# Learned estimates of DFT results (not simulated directly)

Compound; Space group; System; Theory; Remark; Result
Sr2Re6S11; R-3c; S vacancy; ML-DD-RSH-CAM; further charges may be stable; acceptor level (0/-1) above Ev 1.72 eV
monolayer GaS on PdTe2; -; -; ML-r²SCAN+rVV10 with HSE06 band edges; this method failed a lab check; n-type Schottky barrier 1.12 eV
BaGe2; Pnma; Zn on Ge's site; ML-r²SCAN with HSE06 band edges; further charges may be stable; donor level (+1/0) above Ev 0.11 eV
C6H12Cl2CaSe2; Cmc21; -; ML-hybrid DFT (HSE06); -; electronic contribution to the dielectric constant 2.84